According to ML-r2SCAN, K4SrGe3O9 in C2 has a formation enthalpy of -2.12 eV atom⁻¹. At the ML-r2SCAN level, the (10-2) facet of La8Mn7Sn7O40 in P21 shows an adsorption energy E_ads of S at the r2SCAN level of -0.27 eV. According to ML-r2SCAN, glassy Hf0.46Si0.31Zr0.23O2 (remark: a learned potential made the glass) has a static dielectric constant ε0 of 13.6. According to ML-HSE06+SOC, the In0.8125Ga0.1875As0.3125P0.6875/AlAs heterojunction, strained to InAs0.9375P0.0625 (001) (remark: this method failed a lab check) has a conduction band discontinuity ΔEc (positive if higher in the second layer) of 0.49 eV. According to ML-r2SCAN, glassy S29Sn45Te26 (remark: a learned potential made the glass) has a static dielectric constant ε0 of 35.1. At the ML-r2SCAN+rVV10 level, C18H12Br2O2 in P21 shows a me* of 5.2 m₀. At the ML-r2SCAN level, BiZnO3 in Pnma shows a B0 of 136 GPa. At the ML-r2SCAN+rVV10 level, glassy Pb16S4Se27Te53 (remark: a learned potential made the glass) shows a Young modulus of 19.9 GPa. According to ML-DD-RSH-CAM, Sc3O5 in P1 has a predicted energy gap of 6.42 eV. At the ML-HSE06 level, the (101) facet of K2Np2O7 in Imma (from the bulk band edges) shows an ionisation energy of 5.82 eV. At the ML-r2SCAN level, Ba2Mg3O5 in Cmcm shows a formation enthalpy of -2.80 eV atom⁻¹. At the ML-PBEsol+SOC level, Hf10ScZn10Ag4Pt in Fmmm shows a ρ(300 K) of 79 uOhm cm.